Estimated by a model fitted to DFT

With ML-estimated HSE06, we obtain for the Cu interstitial immediately neighbouring Bi substituting for Si in 4H-SiC a E_B (neutral) of 1.35 eV.
Calculations on boron on the hafnium site next to a niobium atom occupying a hafnium site in m-HfO2 with surrogate HSE06 yield a defect-pair binding energy for B_Hf(+1) + Nb_Hf(+1) → B_Hf–Nb_Hf(+2) of 0.21 eV.
Calculations on the Be_Al-C_Al complex in α-Al2O3 with estimated HSE06 yield a fixed-charge binding energy for Be_Al(-1) + C_Al(-3) + e⁻ → Be_Al–C_Al(-5) of -0.29 eV.